Surrogate-model predictions

α-Al2O3 (R-3c), nearest-neighbor pair of an extra, interstitial Cu atom and substitutional Ti on the Al sublattice / ML-estimated HSE06 / binding energy (attraction positive) for Ti_Al(+1) + Cu_i(+3) → Ti_Al–Cu_i(+4): -1.2 eV
4H-SiC, complex of substitutional hydrogen on the silicon sublattice and magnesium in place of one silicon atom / ML-predicted HSE06 / binding energy evaluated at the conduction band's bottom: -1.6 eV